Output of a DFT surrogate for possibly hypothetical materials

Be3ZnTe4 (Pmn21), (230) surface
functional: ML-r2SCAN+rVV10
ionization energy: 5.53 eV

Fe (110) contact to CoSb3 (110)
functional: ML-r2SCAN+rVV10 with HSE06 band edges
remark: this method failed a lab check
n-type Schottky barrier height: 0.65 eV